Surrogate-model predictions

ditantalum nitride (0001) (P-31m)/SrMg(111) (Pm-3m) was studied in estimated r2SCAN+rVV10, where its interfacial work of separation equals 2.7 J m⁻².

Within estimated r2SCAN+rVV10, BaAg5(11-21) (P6/mmm)/TmMg(100) (Pm-3m) is found to have an interfacial work of separation of 2.18 J m⁻².

Within estimated r2SCAN+rVV10, Pnma LaLuO3(100) on Fm-3m Rb2Se(110) is found to have an interfacial work of separation of 0.95 J m⁻².

Cmcm ZrGe2(010) on Fd-3m LaPt2(110) was studied in estimated r2SCAN+rVV10, where its interfacial work of separation equals 2.82 J m⁻².